# Machine-learning estimates for known or invented materials

* Ca1 Mg4 Mn1 Sc3 Ti1 (Pma2, orthorhombic): ML-r²SCAN shear modulus μ 25.0 GPa
* Cl9 K8 Nb2 O6 Tl3 (I4/mmm, tetragonal): ML-r²SCAN r2SCAN-calculated ε<sub>inf</sub> 3.14
* ScB<sub>2</sub> (0001) on a trigonal GeO<sub>2</sub> (10-10) substrate: ML-r2SCAN+rVV10 with HSE06 band edges (remark: this method failed a lab check) φ<sub>Bn</sub> 0.46 eV
* Ca3MgAl4Sb4S4 (Pna21): ML-r²SCAN r2SCAN-calculated ε<sub>inf</sub> 7.31
* a-Al<sub>2</sub>O<sub>3</sub>–SiO<sub>2</sub>–Ta<sub>2</sub>O<sub>5</sub>–SrO (36.4 mol% Al<sub>2</sub>O<sub>3</sub>, 33.3 mol% SiO<sub>2</sub>, 15.2 mol% Ta<sub>2</sub>O<sub>5</sub>, 15.2 mol% SrO): ML-r²SCAN (remark: a learned potential made the glass) per-atom formation energy -3.08 eV per atom
* Ga5 O14 Sn1 Y3 (P321, trigonal): ML-r²SCAN estimated band gap 4.02 eV
* Ba1 Te4 Y2 (Pnma, orthorhombic): ML-HSE estimated band gap 1.41 eV
* Ta4MoSb4 (Cmcm), neutral Ta vacancy, Ta-rich: ML-r²SCAN formation energy 1.60 eV
* Ba3 F2 O2 (P2<sub>1</sub>/c, monoclinic), (1 1 0) face: ML-RPBE N adsorption energy (RPBE) 1.79 eV
* Au with Li in solid solution (750 K): ML-r²SCAN free energy change per solute atom on segregation from the bulk to grain boundaries -0.08 eV
* K1 Pd1 S4 Si1 (Pc, monoclinic): ML-r²SCAN static ε<sub>r</sub> 9.0
* Mg2 O5 Sc2 (R-3m, rhombohedral), neutral missing oxygen atom (VO), O-rich: ML-r2SCAN+rVV10 formation energy 6.73 eV
* Tl3TaSe3S (R3m), at 300 K: ML-r2SCAN+rVV10 isotopically pure κ<sub>ph</sub> 0.34 W m⁻¹ K⁻¹
* RhGeTe (Pbca), Sb on Te's site: ML-r2SCAN with HSE06 band edges (remark: further charges may be stable) (0/-1) level relative to the valence band maximum 0.00 eV
* amorphous Se10S90: ML-r2SCAN+D3 (remark: a learned potential made the glass) per-atom formation energy 0.00 eV per atom
* AgNbO<sub>3</sub>/Ba<sub>0.5</sub>Sr<sub>0.5</sub>HfO<sub>3</sub> interface (substrate: KTa<sub>0.75</sub>Nb<sub>0.25</sub>O<sub>3</sub>(001)): an ML model of a dielectric-dependent hybrid + SOC (remark: this method failed a lab check) valence band offset ΔE<sub>v</sub> (positive if lower in Ba<sub>0.5</sub>Sr<sub>0.5</sub>HfO<sub>3</sub>) 1.11 eV